Surrogate-model predictions

## tantalum nitride (10-10) (P-62m)/cubic lanthanum(100) interface
surrogate r2SCAN+rVV10 results
work per unit area to separate the interface into two free surfaces: 3.44 J/m²

## AgMg(110) bonded to molybdenum dioxide (−101)
surrogate r2SCAN+rVV10 results
remark: this method has passed no lab check, and failed one on pairs that react
reversible work per unit area to separate the interface into two free surfaces: 1.76 J/m²

## rhombohedral HgIn(11-20)/cubic boron phosphide (100) interface
surrogate r2SCAN+rVV10 results
remark: this method failed a lab check: work of separation
work per unit area to separate the interface into two free surfaces: 1.72 J/m²

## cubic Laves phase ScNi2(111)/α-Ta(111) interface
surrogate r2SCAN+rVV10 results
work per unit area to separate the interface into two free surfaces: 5.53 J/m²

## hexagonal lanthanum(0001)/palmierite-type barium orthovanadate (0001) interface
surrogate r2SCAN+rVV10 results
remark: this method failed a lab check: work of separation
work per unit area to separate the interface into two free surfaces: 0.75 J/m²

## FeB-type titanium monoboride (101)/cubic calcium(110) interface
surrogate r2SCAN+rVV10 results
work per unit area to separate the interface into two free surfaces: 2.26 J/m²

## hexagonal SrPd5(11-21)/rhombohedral alumina(01-12) interface
surrogate r2SCAN+rVV10 results
remark: this method failed a lab check: work of separation
work per unit area to separate the interface into two free surfaces: 1.56 J/m²

## β-Co(100)/monoclinic bismuth vanadate (010) interface
surrogate r2SCAN+rVV10 results
remark: this method failed a lab check: work of separation
work per unit area to separate the interface into two free surfaces: 1.65 J/m²

## orthorhombic Pd7Se4(010)/rhombohedral RbSmO2(10-14) interface
surrogate r2SCAN+rVV10 results
remark: this method failed a lab check: work of separation
work per unit area to separate the interface into two free surfaces: 1.01 J/m²

## I41md NbAs(001) on I41/a CaWO4(001)
surrogate r2SCAN+rVV10 results
remark: this method failed a lab check: work of separation
work per unit area to separate the interface into two free surfaces: 2.08 J/m²

## CuAu-type NbIr(100)/tetragonal chromium dioxide (100) interface
surrogate r2SCAN+rVV10 results
work per unit area to separate the interface into two free surfaces: 3.9 J/m²

## rhodium(111) bonded to zirconium carbide (001)
surrogate r2SCAN+rVV10 results
remark: this method has passed no lab check, and failed one on pairs that react
reversible work per unit area to separate the interface into two free surfaces: 3.66 J/m²

## cubic Mo3Ga(100)/rhombohedral barium hexafluorostannate (01-12) interface
surrogate r2SCAN+rVV10 results
remark: this method failed a lab check: work of separation
work per unit area to separate the interface into two free surfaces: 0.92 J/m²

## calcium(001) bonded to C54-type titanium disilicide (111)
surrogate r2SCAN+rVV10 results
remark: this method has passed no lab check, and failed one on pairs that react
reversible work per unit area to separate the interface into two free surfaces: 1.99 J/m²

## Pnma Cr3C2(100) on Im-3m Fe(100)
surrogate r2SCAN+rVV10 results
work per unit area to separate the interface into two free surfaces: 5.05 J/m²

## antifluorite dirhodium phosphide (111)/cubic zirconium nitride (100) interface
surrogate r2SCAN+rVV10 results
work per unit area to separate the interface into two free surfaces: 2.63 J/m²

## hexagonal tantalum disilicide (0001)/trigonal CaZn2P2(0001) interface
surrogate r2SCAN+rVV10 results
remark: this method failed a lab check: work of separation
work per unit area to separate the interface into two free surfaces: 1.67 J/m²

## cubic Laves phase MgCu2(110)/hexagonal Ti3Se4(10-10) interface
surrogate r2SCAN+rVV10 results
work per unit area to separate the interface into two free surfaces: 1.64 J/m²

## hexagonal Ru7B3(10-10)/orthorhombic germanium difluoride (101) interface
surrogate r2SCAN+rVV10 results
remark: this method failed a lab check: work of separation
work per unit area to separate the interface into two free surfaces: 1.43 J/m²

## P-6m2 NbN(10-10) on F-43m TiPtGe(100)
surrogate r2SCAN+rVV10 results
remark: this method failed a lab check: work of separation
work per unit area to separate the interface into two free surfaces: 2.26 J/m²

## I4/mcm Hf2Si(101) on Pnma Ru2Si(001)
surrogate r2SCAN+rVV10 results
work per unit area to separate the interface into two free surfaces: 4.65 J/m²

## Pm-3m ScAl3(110) on I41md NbAs(103)
surrogate r2SCAN+rVV10 results
work per unit area to separate the interface into two free surfaces: 2.16 J/m²

## monoclinic lead sesquioxide (10-1)/tetragonal manganese dioxide (100) interface
surrogate r2SCAN+rVV10 results
work per unit area to separate the interface into two free surfaces: 1.18 J/m²

## cubic yttrium monoselenide (100)/hexagonal LaZn5(10-10) interface
surrogate r2SCAN+rVV10 results
work per unit area to separate the interface into two free surfaces: 1.46 J/m²